# Properties predicted by machine learning (not simulated directly)

glassy Ge28As11Se61 (at.%) was studied in ML-r2SCAN meta-GGA (remark: a learned potential made the glass), where its static dielectric constant equals 9.6.

Within ML-r2SCAN meta-GGA, glassy Hf0.76Mg0.16Al0.08O0.755N0.697 (remark: a learned potential made the glass) is found to have a static dielectric constant of 21.9.

amorphous Al45Si28B15H12 oxynitride with 5% N was studied in ML-r2SCAN meta-GGA (remark: a learned potential made the glass), where its static dielectric constant equals 5.85.

Within ML-r2SCAN meta-GGA, glassy (SnO2)0.483(SrO)0.393(Ga2O3)0.124 (remark: a learned potential made the glass) is found to have a static dielectric constant of 13.1.

glassy Ge43Si30As27 (at.%) was studied in ML-r2SCAN meta-GGA (remark: a learned potential made the glass), where its static dielectric constant equals 18.1.

glassy (ZnO)0.73(SnO2)0.16(GeO2)0.06(SiO2)0.05 was studied in ML-r2SCAN meta-GGA (remark: a learned potential made the glass), where its static dielectric constant equals 12.7.

amorphous Sb36P7Ge5Se52 was studied in ML-r2SCAN meta-GGA (remark: a learned potential made the glass), where its static dielectric constant equals 24.7.

glassy (ZrO2)0.425(TiO2)0.257(Y2O3)0.117(HfO2)0.201 was studied in ML-r2SCAN meta-GGA (remark: a learned potential made the glass), where its static dielectric constant equals 22.8.

Within ML-r2SCAN meta-GGA, glassy Sn35N65 (at.%, 2.738 g/cm3) (remark: a learned potential made the glass) is found to have a static dielectric constant of 18.9.

glassy (TiO2)0.726(In2O3)0.274 was studied in ML-r2SCAN meta-GGA (remark: a learned potential made the glass), where its static dielectric constant equals 23.8.

glassy (ZnO)0.58(WO3)0.2(SiO2)0.15(SnO2)0.07 was studied in ML-r2SCAN meta-GGA (remark: a learned potential made the glass), where its static dielectric constant equals 11.4.

glassy Si0.68Al0.26B0.06O0.736N0.736 was studied in ML-r2SCAN meta-GGA (remark: a learned potential made the glass), where its static dielectric constant equals 7.13.